Estimates for ideal, clean interfaces

Task: estimate the ML-estimated r²SCAN+rVV10 result for NiSi₂(111) (Fm-3m) with a Mo₂N(101) (I4₁/amd) overlayer.
Answer: work of separation (WoS) 4.3 J/m2

Task: estimate the ML-estimated r²SCAN+rVV10 result for BiOCl(001) (P4/nmm) with a SrPd₂(100) (Fd-3m) overlayer (remark: this method failed a lab check: work of separation).
Answer: work of separation (WoS) 0.8 J/m2

Q: What does ML-estimated r²SCAN+rVV10 give for TaN(100) (Fm-3m) with a TaAs(101) (I4₁md) overlayer?
A: The work of separation (WoS) is 2.3 J/m2.

Q: What does ML-estimated r²SCAN+rVV10 give for Ta₂N(10-10) (P-31m) with a PtCoO₂(01-12) (R-3m) overlayer?
A: The work of separation (WoS) is 3.3 J/m2.

Task: estimate the ML-estimated r²SCAN+rVV10 result for TaN(100) (Fm-3m) with an In(001) (I4/mmm) overlayer.
Answer: work of separation (WoS) 1.1 J/m2

Q: What does ML-estimated r²SCAN+rVV10 give for TaIr₃(100) (Pm-3m) with a NiSb(0001) (P6₃/mmc) overlayer?
A: The work of separation (WoS) is 4.5 J/m2.

Task: estimate the ML-estimated r²SCAN+rVV10 result for Co₂MnSi(211) (Fm-3m) with a TiO(001) (C2/m) overlayer.
Answer: work of separation (WoS) 3 J/m2

Q: What does ML-estimated r²SCAN+rVV10 give for Pm-3n V3Sn(100) on Pm-3m ZrRu(100)?
A: The work of separation (WoS) is 4.6 J/m2.

Task: estimate the ML-estimated r²SCAN+rVV10 result for the interface between Ta(110) and ScPO₄(100) (remark: this method failed a lab check: a work of adhesion's change between two substrates).
Answer: interfacial cleavage energy 1.2 J/m2

Q: What does ML-estimated r²SCAN+rVV10 give for Im-3m W(111) on Fd-3m ZrW2(100)?
A: The work of separation (WoS) is 6 J/m2.

Q: What does ML-estimated r²SCAN+rVV10 give for TiC(100) (Fm-3m) with an YH₂(110) (Fm-3m) overlayer?
A: The work of separation (WoS) is 1.8 J/m2.

Task: estimate the ML-estimated r²SCAN+rVV10 result for Cu(111) on YF3(001) (β-YF3 structure) (remark: this method failed a lab check: a work of adhesion's change between two substrates).
Answer: interfacial cleavage energy 0.7 J/m2

Task: estimate the ML-estimated r²SCAN+rVV10 result for Im-3m K(110) on Pnma SrRuO3(010).
Answer: work of separation (WoS) 2 J/m2

Task: estimate the ML-estimated r²SCAN+rVV10 result for the interface between Al(111) and Sc₂Si₂O₇(110) (remark: this method failed a lab check: a work of adhesion's change between two substrates).
Answer: interfacial cleavage energy 0.7 J/m2

Q: What does ML-estimated r²SCAN+rVV10 give for Fe(110) (Im-3m) with a Pd₄Se(001) (P-42₁c) overlayer?
A: The work of separation (WoS) is 3.5 J/m2.

Task: estimate the ML-estimated r²SCAN+rVV10 result for the interface between La(001) and VB(111) (remark: this method has passed no lab check, and failed one on pairs that react).
Answer: interfacial cleavage energy 2.9 J/m2

Task: estimate the ML-estimated r²SCAN+rVV10 result for CuRhO₂(01-12) (R-3m) with a ZrIr₃(100) (Pm-3m) overlayer (remark: this method failed a lab check: work of separation).
Answer: work of separation (WoS) 3.2 J/m2

Q: What does ML-estimated r²SCAN+rVV10 give for Pm-3n V3Ge(100) on Pmn21 WTe2(001)?
A: The work of separation (WoS) is 1.4 J/m2.

Task: estimate the ML-estimated r²SCAN+rVV10 result for CoAl(100) (Pm-3m) with a Ru(0001) (P6₃/mmc) overlayer.
Answer: work of separation (WoS) 5.3 J/m2

Task: estimate the ML-estimated r²SCAN+rVV10 result for TiGa₃(001) (I4/mmm) with an In(101) (I4/mmm) overlayer.
Answer: work of separation (WoS) 1.9 J/m2

Task: estimate the ML-estimated r²SCAN+rVV10 result for Pmc21 AlGaN2(010) [wurtzite (10-10)] on Pna21 CdP2(100).
Answer: work of separation (WoS) 1.3 J/m2

Task: estimate the ML-estimated r²SCAN+rVV10 result for MgPSe₃(0001) (R-3) with an InN(11-20) (P6₃mc) overlayer.
Answer: work of separation (WoS) 0.4 J/m2

Task: estimate the ML-estimated r²SCAN+rVV10 result for Sr₄As₂O(001) (I4/mmm) with an Al₂TiO₅(010) (Cmcm) overlayer.
Answer: work of separation (WoS) 0.6 J/m2

Task: estimate the ML-estimated r²SCAN+rVV10 result for Pbcn W2C(010) on R-3m MgCN2(01-12) (remark: this method failed a lab check: work of separation).
Answer: work of separation (WoS) 1.6 J/m2